# Neural-network predictions for real and hypothetical materials

When monoclinic Mn(OH)Br in C2/m is calculated with ML-r2SCAN+U, the shear modulus is 13.7 GPa. We ran ML-HSE06 + spin-orbit coupling on the In₀.₂₅Ga₀.₇₅As₀.₄₃₇₅P₀.₅₆₂₅/InGaP (18.75% In) interface on a (110) GaAs substrate (remark: this method failed a lab check) and found that its electron barrier from the first layer into the second is 0.14 eV. We ran ML-r2SCAN on Li5TiP3 in P3m1 and found that its hole mass is 0.64 m_e. We ran ML-HSE06 on LaGaO3 in Pm and found that its electronic permittivity is 4.20. We ran ML-r2SCAN+rVV10 with HSE06 band edges on a TlInSe₂(211) [I4/mcm]/LaAlO₃(110) [Pm3̄m] stack and found that its valence offset (film less substrate) is 2.40 eV. We ran ML-HSE06 + spin-orbit coupling on the InGaP (18.75% In)/In₀.₁₂₅Ga₀.₈₇₅As₀.₆₂₅Sb₀.₃₇₅ interface on a (001) In₀.₈₇₅Al₀.₁₂₅P substrate (remark: this method failed a lab check) and found that its hole barrier from the first layer into the second is -0.56 eV. When InSc3O6 in P-1 is calculated with ML-r2SCAN, the hole mass is 3.05 m_e. When the β-(Al₀.₁₂₅Ga₀.₈₇₅)₂O₃/β-Al₀.₅In₀.₅GaO₃ interface on a (010) β-In₀.₅Ga₁.₅O₃ substrate is calculated with an ML model of a dielectric-dependent hybrid + spin-orbit coupling (remark: this method failed a lab check), the hole barrier from the first layer into the second is -0.08 eV.